Approximate values: calculated results with some random noise added.

The approximate HSE06 hybrid DFT number for the binding energy of the complex for neutral pair from neutral constituents (isolated defects minus complex) of the Hf-N pair (Hf_Ga–N_O) in β-gallia is about 1.73 eV.
The approximate r²SCAN+rVV10 with HSE06 band edges data give the CBM of BaSiO3 relative to TiO2 for the BaSiO3(001) [P2_12_12_1]/TiO2(101) [P4_2/mnm] interface as 1.29 eV.
Q: What is the approximate r²SCAN+rVV10 interfacial cleavage energy for a Zn(0001)/Sc-terminated ScB2(11−21) (aluminium diboride structure) stack? A: 1.7 J/m^2.
In the case of B diffusing interstitially in cubic elemental silicon (Fd-3m, diamond-cubic, q=-1), the ΔEm for 3D migration from approximate HSE06 hybrid DFT is 0.28 eV.
The predicted highest saddle-point energy for solute jumps for Nb-vacancy-assisted migration of Nb-site Mo in cubic columbium (Im-3m, bcc), using approximate r2SCAN meta-GGA, is about 1.24 eV.
In the approximate r2SCAN meta-GGA description of the Cu(K) alloy at 500 K, the intergranular segregation free energy is -1.70 eV.
Next is P_Si at the a-Ti0.50Si0.50/Si contact (sample 14, plane 2, site 2, neighbours: 2 Ti, 3 Si), where approximate HSE06+SOC puts the electron barrier height shift at about -0.2 eV.
The approximate PBE0 functional places the binding energy of the complex for N_O⁻¹ + Si_Hf⁰ ⇌ (N_O-Si_Hf)⁻¹ (isolated defects minus complex) for the N-Si pair (N_O–Si_Hf) in monoclinic hafnium dioxide (P2_1/c) at about 0.36 eV.
